Approximate values: calculated results with some random noise added.

[approximate r2SCAN] The E(impurity at interface) − E(impurity in bulk Si) for the Si₀.₅Ge₀.₅/Si(001) heterojunction with Ga on an interfacial Ge or Si site (1.69×10¹⁴ cm⁻²) (remark: the alloy is an ordered stand-in) is -0.2 eV.
Using approximate r2SCAN, we find that the E_seg (relative to bulk In₀.₅Ga₀.₅P) for Sb_As or Sb_P at the In₀.₅Ga₀.₅P/GaAs(001) interface (0.78×10¹⁴ cm⁻²) is -0.07 eV.
The predicted vacancy formation energy for Cu-vacancy-assisted migration of Cu-site Ge in copper (Cu) (Fm3̄m, fcc), using approximate r2SCAN, is about 1.0 eV.
With approximate HSE06 + SOC, the dopant segregation energy referenced to the bulk for a-Ti₀.₅₀Si₀.₅₀/Si interface model 22 with B_Si in plane 2 (site 1, 4 Si in the first shell) is about -0.7 eV.
Going by approximate r2SCAN, the migration energy (Em) for three-dimensional transport for Ge-vacancy-assisted migration of Ge-site Bi in germanium (Ge) (Fd3̄m, diamond-cubic, charge state -2, unpaired electrons: 1) (remark: At the lowest form or the saddle a carrier is only weakly bound, and spreads over much of the supercell; The program warned of excitonic_instability at the lowest form or on the highest hop, so an electronic state may not be the lowest) should be about 1.38 eV.
The approximate r2SCAN value of the work of separation with slabs frozen at the interface geometry for a crystalline Ru₃Ti/a-HfO₂ stack, with 7 interfacial O atoms per nm² (remark: a learned potential made the glass) is about 2.95 J/m2.
Approximate r2SCAN+rVV10 puts the work of separation per unit area for I4₁/amd BaCu₂O₂(001)/I4̄2m Cu₂CdSnS₄(001) at 1.3 J/m2.
Approximate r2SCAN grain boundary segregation energy per defect for the Cl-doped Rh Σ5(210) grain boundary (substitution at the loose site): -1.97 eV.
The double acceptor level (-2/-1) below Ec that approximate HSE06 assigns to the V_C–V_C center in 4H-silicon carbide (P6₃mc) is 0.37 eV.
Based on approximate HSE06 + SOC, the valence band lineup (first layer measured from the second layer) for the Si₁₋ₓGeₓ (x = 0.625)/Si heterojunction (substrate: Si(110)) is estimated at 0.72 eV.
